Neural-network predictions for possibly hypothetical materials (not first-principles results)

compound, space group, system, method, remark, result
Rb16CoRh3O16, "P-1, #2", -, ML-r²SCAN+U, -, CBM effective mass 24.3 m₀
CrGe3O6, "Ia-3, #206", -, ML-r²SCAN+U+rVV10, -, heat of formation -1.76 eV atom⁻¹
CaHf3MnSe8, "C2/m, #12", -, ML-r2SCAN, -, heat of formation -1.56 eV atom⁻¹
AgPoO2, P2/m, (100) surface, ML-RPBE, -, H adsorption energy (RPBE) -0.18 eV
AlB2-type YSi2 (10-10) on spinel ZnAl2S4 (111), -, -, ML-r²SCAN+rVV10 with HSE06 band edges, this method failed a lab check, Ec − EF at the interface 1.46 eV
ScTi2Ni4Ge4, Immm, -, ML-r2SCAN, -, estimated band gap 0.00 eV
(0001) Hf3TiC2 surface, "R-3m, #166", -, ML-RPBE, -, N adsorption energy (RPBE) -2.69 eV
amorphous Si92Y8 oxynitride with 30% N, -, -, an ML model of a learned potential, -, mass per unit volume 2.75 g/cm^3
Y3Co2Si2Ni3Rh2, "Pbcm, #57", -, ML-r2SCAN, -, intraband plasma frequency 2.03 eV
amorphous Ta50Pa50 oxynitride with 8% N, -, -, an ML model of a learned potential, -, mass per unit volume 5.94 g/cm^3
Zr3Co on AlN(000-1), -, -, ML-r²SCAN with HSE06 band edges, this method failed a lab check, Ec − EF at the interface 1.53 eV
La3Ho6Fe4Si9Ru2, "Cmcm, #63", -, ML-r2SCAN, 4f levels left out, estimated band gap 0.00 eV
orthorhombic YSi (010) on post-perovskite CaPtO3 (001), -, -, ML-r²SCAN+rVV10 with HSE06 band edges, this method failed a lab check, Ec − EF at the interface 1.43 eV
cubic LaH2 (111) on top of cementite-type Cr3C (010), -, -, ML-r²SCAN+rVV10, this method failed a lab check, work of separation W_sep 2.92 J/m2
SbS2, "C2/m, #12", antimony-site tellurium, "an ML model of the study of a defect (r²SCAN+rVV10, against HSE06's band edges)", further charges may be stable, "energy of formation of the defect with the Fermi energy at the gap centre, in the growth limit that favours it 0.55 eV"
LaNi4Pt, F-43m, -, ML-r2SCAN, -, K0 153 GPa
CaSbO2At, "Cmcm, #63", -, ML-r2SCAN, -, estimated band gap 2.70 eV
(310) BeSiN2 surface, "I-42d, #122", from the bulk band edges, ML-HSE06, -, VBM depth below vacuum 7.66 eV
tetragonal TeO2 (100) on a monoclinic As2Te3 (001) substrate, -, -, ML-r²SCAN+rVV10 with HSE06 band edges, -, barrier height for holes going from the film to the substrate -1.86 eV
non-crystalline 19.3Sc2O3·18.6La2O3·31.7TiO2·30.3ZrO2, -, -, ML-r2SCAN, a learned potential made the glass, static dielectric constant 23.8
Y5NiSn8Te11Pt3, P1, -, ML-r2SCAN, -, estimated band gap 0.00 eV
Dy2FeAg, Fm-3m, -, ML-r2SCAN, -, bulk resistivity at room temperature 29.0 uOhm cm
"ε-GaSe (0001) on top of tetragonal AlInP2 (001) [zincblende (100)], lattice match 4", -, -, ML-r²SCAN+rVV10, this method failed a lab check, work of separation W_sep 0.32 J/m2
WMo3S8, P-6m2, Mo vacancy, ML-r²SCAN+rVV10 with HSE06 band edges, further charges may be stable, trap level Et − Ev (0/−1) 0.41 eV